{"compound": "Ca3Ge4Ni4", "space_group": "I-43m, No. 217", "method": "ML-r2SCAN", "shear modulus [GPa]": 43.8}
{"compound": "Tl4Au3", "space_group": "Pmn21", "method": "ML-r2SCAN", "shear modulus [GPa]": 9.2}
{"compound": "AuMn2Ni", "space_group": "I4/mmm, No. 139", "method": "ML-r2SCAN", "shear modulus [GPa]": 61}
{"compound": "CSSeV2", "space_group": "I4mm, No. 107", "method": "ML-r²SCAN+rVV10", "shear modulus [GPa]": 47.1}
{"compound": "Co5Ge13Sc3Ti3", "space_group": "Amm2, No. 38", "method": "ML-r2SCAN", "shear modulus [GPa]": 71}
{"compound": "AgIrSr3", "space_group": "C2/m, No. 12", "method": "ML-r2SCAN", "shear modulus [GPa]": 12.5}
{"compound": "LaPd4Ge", "space_group": "Cmmm", "method": "ML-r2SCAN", "shear modulus [GPa]": 42.3}
{"compound": "AlCd5CsHf6Te6", "space_group": "P-62m, No. 189", "method": "ML-r²SCAN+rVV10", "shear modulus [GPa]": 18.4}